ML estimates (not simulated directly)

With ML-DD-r²SCANH with spin-orbit coupling, we obtain for SrY2Se4 (space group Pnma) an estimated E_gap of 2.64 eV.
Calculations on MgBi2Se4 (space group R-3m) with ML-HSE06 yield an estimated E_gap of 1.19 eV.
With ML-DD-r²SCANH with spin-orbit coupling, we obtain for CaLaAgSnO4 (space group P2/m) an estimated E_gap of 2.53 eV.
Calculations on CdMgOS (space group Pca21) with ML-G0W0 with spin-orbit coupling yield an estimated E_gap of 3.10 eV.
With ML-HSE06+D3, we obtain for Bi4ICl3O4 (space group P-1) an estimated E_gap of 3.02 eV.
With ML-GW (G₀W₀@r²SCAN), we obtain for Cd2GeSe4 (space group I-42m) an estimated E_gap of 2.52 eV.
Calculations on TaUNaO6 (space group Pnma) with ML-G₀W₀@HSE06 with spin-orbit coupling yield an estimated E_gap of 4.63 eV.
With ML-HSE06, we obtain for Mg5BaSb4 (space group P-3m1) an estimated E_gap of 0.86 eV.
Calculations on AgPdCaGe2 (space group I-4m2) with ML-HSE06 yield an estimated E_gap of 0.00 eV.
With ML-evGW0, we obtain for POBrF2 (space group Pnma) an estimated E_gap of 9.32 eV.
With ML-HSE06, we obtain for ZnMgS2 (space group Pna21) an estimated E_gap of 4.07 eV.
Calculations on Sc3CeH8Br4 (space group P-3m1) with ML-HSE06 yield an estimated E_gap of 1.19 eV.
Calculations on PdBaGe2 (space group Pmmn) with ML-HSE06 yield an estimated E_gap of 0.00 eV.
With ML-HSE06+D3, we obtain for Sr3Cs4As2S2 (space group Cccm) an estimated E_gap of 1.87 eV.
Calculations on CuLiSi2B12 (space group Cc) with ML-HSE06 yield an estimated E_gap of 2.05 eV.
Calculations on GaZnAgS3 (space group Cm) with ML-QSGW yield an estimated E_gap of 2.78 eV.
Calculations on TaLaBaO5 (space group Pnma) with ML-GW (G₀W₀@r²SCAN) yield an estimated E_gap of 5.59 eV.
Calculations on NpK2Br4Cl2 (space group I4/mmm) with ML-HSE06 yield an estimated E_gap of 3.17 eV.
With ML-GW (G₀W₀@r²SCAN), we obtain for Be2GeSnP4 (space group I-4) an estimated E_gap of 1.71 eV.
With ML-HSE06 with spin-orbit coupling, we obtain for BiMg (space group P63/mmc) an estimated E_gap of 0.00 eV.
Calculations on Al2Cd2Te5 (space group P21) with ML-HSE06 yield an estimated E_gap of 2.39 eV.
Calculations on TlK3As2O6 (space group P-3m1) with ML-HSE06 yield an estimated E_gap of 3.40 eV.
Calculations on Cd15Mn8Mg8SnSe32 (space group P-4) with ML-HSEsol yield an estimated E_gap of 1.28 eV.
With ML-HSE06, we obtain for ScZrSbO5 (space group C2/c) an estimated E_gap of 3.58 eV.